Machine-learning estimates, not calculations

| crystal | theory | remark | work of separation [J/m²] |
|---|---|---|---|
| I4/m CsAgO(100) on Pmn21 Cu2HgSiS4(110) | ML-estimated r2SCAN+rVV10 | - | 0.56 |
| hexagonal Ti (10-10) on a trigonal SrMg2Sb2 (10-11) substrate | ML-estimated r2SCAN+rVV10 | this method failed a lab check: work of separation | 1.6 |
| orthorhombic LaFeO3 (100) on a hexagonal Si3N4 (10-10) substrate | ML-estimated r2SCAN+rVV10 | - | 2.83 |
| cubic CoSi2 (111) on a tetragonal CdZnTe2 (112) [zincblende (110)] substrate | ML-estimated r2SCAN+rVV10 | this method failed a lab check: work of separation | 0.67 |
| hexagonal Ti3Al (10-10) on a hexagonal HfB2 (10-11) substrate | ML-estimated r2SCAN+rVV10 | - | 4.22 |
| hexagonal NbSe2 (0001) on a hexagonal InN (0001)A substrate | ML-estimated r2SCAN+rVV10 | this method failed a lab check: work of separation | 1.29 |
| cubic Ta (100) on a rhombohedral HgIn (01-12) substrate | ML-estimated r2SCAN+rVV10 | - | 2.62 |
| Cmcm ZrSi(001) on Pm-3m ScAl3(111) | ML-estimated r2SCAN+rVV10 | - | 2.55 |
| Y (0001)/VN (110) stack | ML-estimated r2SCAN+rVV10 | this method has passed no lab check, and failed one on pairs that react | 3.84 |
| W (110)/TiO2-terminated SrTiO3 (001) stack | ML-estimated r2SCAN+rVV10 | this method failed a lab check: a work of adhesion's change between two substrates | 2.07 |
| orthorhombic Ba5Sb4 (201) on a cubic YNiSb (110) substrate | ML-estimated r2SCAN+rVV10 | - | 1.56 |
| tetragonal Fe2B (211) on a cubic LaMg3 (100) substrate | ML-estimated r2SCAN+rVV10 | - | 2.51 |